Surrogate-model predictions

I diffusing interstitially in zirconium oxide (ZrO<sub>2</sub>) in P4<sub>2</sub>/nmc, tetragonal (tetragonal, 1- charge state) was studied in ML-estimated DFT-r2SCAN, where its migration barrier equals 1.09 eV.
Within surrogate DFT-HSE06, Ru migration by the interstitial mechanism in Al2O3 in R-3c (corundum, charge 0) is found to have a migration barrier of 2.44 eV.